Estimates for ideal, clean interfaces

Formula & Method & Remark & Result \\
\hline
Pt3Sn(111) on RuO2(100) (rutile structure) & surrogate r2SCAN+rVV10 & this method has passed no lab check, and failed one on pairs that react & ideal work of separation (W_sep) 1.46 J/m^2 \\
tetragonal PdHg(101) with a hexagonal SrPd5(11-21) overlayer & surrogate r2SCAN+rVV10 & - & separation work 2.32 J/m^2 \\
P6/mmm TiB2(10-12) on I-42d CdSnAs2(100) & surrogate r2SCAN+rVV10 & this method failed a lab check: work of separation & separation work 2.09 J/m^2 \\
P63/mmc V2AlC(0001) on Fm-3m LaMg3(111) & surrogate r2SCAN+rVV10 & - & separation work 2.88 J/m^2 \\